Output of a DFT surrogate for materials that may not exist:

Ni16GeSi15O48 in P1
functional: ML-r2SCAN+U
energy of formation: -2.30 eV/atom

TaMoN/InP(110) interface
functional: ML-r²SCAN
interface energy: 0.54 J/m²

Sc3RhO6 in R-3, No. 148, Ca_Sc center
functional: an ML model of the study of a defect (r2SCAN, against HSE06's band edges, with one trapped carrier's self-interaction removed)
remark: further charges may be stable
defect's formation energy in mid-gap, under the growth that favours it: 0.02 eV

amorphous Hf39La31Al20Si10 oxide
functional: ML-r2SCAN+rVV10
remark: a learned potential made the glass
Young's modulus: 108 GPa

NiSc/a-ZrO2 interface
functional: ML-r²SCAN
remark: a learned potential made the glass
unrelaxed work of separation: 3.89 J/m²

amorphous Se28Te72
functional: ML-r2SCAN+D3
remark: a learned potential made the glass
formation energy: 0.10 eV/atom

Ba2YMn3O7 in Pmmm, No. 47
functional: ML-HSE06
estimated band gap: 0.00 eV

P4/nmm WO3(001) on I-42d ZnGeP2(110)
functional: ML-r2SCAN+rVV10
remark: this method failed a lab check
work of separation: 0.65 J/m²

Au(111) on La2SiO5(−101)
functional: ML-r2SCAN+rVV10 with HSE06 band edges
electron barrier: 3.69 eV

non-crystalline 74SnO2-14SiO2-6WO3-6GeO2 (mol%)
functional: ML-r²SCAN
remark: a learned potential made the glass
static dielectric constant: 12.6

Cr3(PO4)2 (chromium(II) phosphate) in P-1, No. 2
functional: ML-r2SCAN+U and HSE06
static permittivity: 7.0

Ni2HgTe5P2 in R-3m, No. 166
functional: ML-optB86b-vdW
estimated band gap: 0.00 eV

Ru(0001) on Bi2O3(010)
functional: ML-r2SCAN+rVV10 with HSE06 band edges
electron barrier: 1.17 eV

α-Al(111)/emplectite BiCuS2(001) contact
functional: ML-r2SCAN+rVV10 with HSE06 band edges
remark: this method failed a lab check
electron barrier: 0.00 eV

amorphous Hf59W36Al5 oxynitride with 19% N
functional: ML-r2SCAN with HSE06's shift
remark: a learned potential made the glass; this method failed a lab check
estimated Tauc gap: 3.51 eV

Ni2GaGe in P21/m
functional: ML-r2SCAN, quasi-harmonic to first order
mean linear thermal expansion at 300 K by r2SCAN: 13.0 10⁻⁶/K

SrMg3Zn8Te12 in P1, No. 1
functional: ML-HSEsol
estimated band gap: 2.30 eV

non-crystalline 27.6La2O3-50.7ZrO2-21.6Y2O3 (mol%)
functional: ML-r2SCAN+rVV10
remark: a learned potential made the glass
density: 5.68 g/cm³

amorphous SiO2/HfO2 interface modified by an oxide layer of 75 at.% V and 25 at.% Tc on a cation basis
functional: ML-r²SCAN
remark: a learned potential made the glass; this method failed a lab check; the HfO2 is largely crystalline
threshold shift: -0.234 V

a-Si0.6Nb0.4O2.2/InGaSb2 gate stack
functional: ML-r2SCAN with hybrid band edges
remark: a learned potential made the glass; this method failed a lab check
electron barrier: 2.15 eV

CuZrTaS5 in Cmc21, No. 36
functional: ML-r2SCAN and r2SCAN+rVV10
static permittivity: 23.6

cubic Ge(100) on cubic Ge(111)
functional: ML-r2SCAN+rVV10 with HSE06 band edges
valence offset (film less substrate): 0.00 eV

Pm-3m Mg3NF3(100) on R-3c PrAlO3(01-12)
functional: ML-r2SCAN+rVV10 with HSE06 band edges
remark: 4f levels left out
valence offset (film less substrate): 0.19 eV

LiTiTaO5 in Pnma, No. 62
functional: ML-HSE06
estimated band gap: 4.91 eV